Machine-learning estimates, not calculations

crystal  functional  work of separation W_sep [J m-2]
lithium(111) on top of titanium aluminide (101)  ML-estimated r2SCAN+rVV10  1.79